Estimates for ideal, clean interfaces

According to surrogate r²SCAN+rVV10, a film of tetragonal PdHg(111) on tetragonal CuInTe<sub>2</sub>(110) (remark: this method failed a lab check: work of separation) has a work of separation (WoS) of 1.35 J/m2.
At the surrogate r²SCAN+rVV10 level, a film of cubic Ni<sub>3</sub>Si(110) on trigonal PtTe<sub>2</sub>(0001) shows a work of separation (WoS) of 2.2 J/m2.
According to surrogate r²SCAN+rVV10, a film of cubic CuAu<sub>3</sub>(100) on tetragonal MoO<sub>2</sub>(001) has a work of separation (WoS) of 1.58 J/m2.
According to surrogate r²SCAN+rVV10, a film of cubic YRh<sub>2</sub>(110) on cubic ScB<sub>12</sub>(110) has a work of separation (WoS) of 4.87 J/m2.
According to surrogate r²SCAN+rVV10, a film of cubic RuAl(110) on tetragonal Ta<sub>2</sub>Ni(211) has a work of separation (WoS) of 5.22 J/m2.
At the surrogate r²SCAN+rVV10 level, a film of cubic YSe(100) on cubic ZrRh<sub>3</sub>(110) shows a work of separation (WoS) of 2.68 J/m2.
According to surrogate r²SCAN+rVV10, Pnnm RuP2(010) on Cmc21 Al4CO4(110) has a work of separation (WoS) of 1.07 J/m2.
According to surrogate r²SCAN+rVV10, a film of cubic InTe(100) on cubic Na(100) has a work of separation (WoS) of 0.75 J/m2.